1. CuFe2O4 (P4122), (201) surface plane: ML-RPBE hydrogen adsorption energy calculated with the RPBE functional -1.47 eV
2. Mg2Zr3Si7Ir6Ru2 (Cmcm): ML-r2SCAN meta-GGA E_form -0.91 eV/atom